Predictions of a model fitted to DFT for possibly hypothetical materials (not first-principles results)

SrPd2Zn9 in No. 119 was studied in ML-r2SCAN, where its Drude plasma energy ħΩ_p equals 4.30 eV.
Within ML-r2SCAN, Pd19Tl5 in Pmm2 is found to have a Drude plasma energy ħΩ_p of 3.19 eV.
amorphous Ge19Ga27Se41Te13 was studied in ML-r2SCAN+rVV10 (remark: a learned potential made the glass), where its formation energy per atom (E_form) equals -0.36 eV/atom.
Within ML-HSE06, amorphous Si71Sr17Ti12 oxide (remark: a learned potential made the glass) is found to have a predicted band gap including tail states of 4.65 eV.
Within ML-r2SCAN+rVV10 with HSE06 band edges, a cubic BP(110)/tetragonal BaTiO3(100) stack is found to have a valence band step from BaTiO3 to BP of 2.05 eV.
SrHgMo2O8 in I-4 was studied in ML-r2SCAN+rVV10, where its incompressibility equals 86 GPa.
Within ML-r2SCAN, Pd4ThRh3 in No. 146 is found to have a Drude plasma energy ħΩ_p of 2.92 eV.
amorphous B54H37C9 at 2.160 g/cm³ was studied in ML-r2SCAN+rVV10 (remark: a learned potential made the glass), where its formation energy per atom (E_form) equals 0.17 eV/atom.
amorphous Se44Ge33Te23 was studied in ML-r2SCAN+rVV10 (remark: a learned potential made the glass), where its mass density equals 4.64 g/cm^3.
Within ML-r2SCAN with HSE06 band edges, N on O's site in Sr2SnO4 in I4/mmm (in the growth that favours it most) (remark: further charges may be stable) is found to have a defect formation energy E^f for a mid-gap Fermi level of 2.59 eV.
Within ML-r2SCAN, Nb2CO in No. 194 is found to have a resistivity ρ at 300 K of 46.3 μΩ-cm.
Within ML-r2SCAN+rVV10 with HSE06 band edges, Pmn21 AgCd2GaS4(010) on Pc Ag2ZnSiS4(010) is found to have a valence band step from Ag2ZnSiS4 to AgCd2GaS4 of 0.09 eV.
Within ML-r2SCAN, a pair of Ba_Sr and Sr_Ba antisite defects in BaSr3Hf4O12 in No. 107 (charge: 0) is found to have a swap energy ΔE_swap for two nearby atoms of -0.07 eV.
pentaniobium trisilicide in No. 140 was studied in ML-r2SCAN, quasi-harmonic to first order, where its direction-averaged linear expansion coefficient αL(300 K) computed with the r2SCAN functional equals 6.4 ×10⁻⁶ K⁻¹.
Within ML-r2SCAN+rVV10, amorphous Sc2O3-HfO2 (molar ratio 77:23) (remark: a learned potential made the glass) is found to have a Young's modulus E of 141 GPa.
the PbSnO3/BaTiO3 interface, pseudomorphic on LaGaO3(001) was studied in an ML model of a dielectric-dependent hybrid + spin-orbit coupling (remark: this method failed a lab check), where its conduction band step from PbSnO3 to BaTiO3 equals -0.27 eV.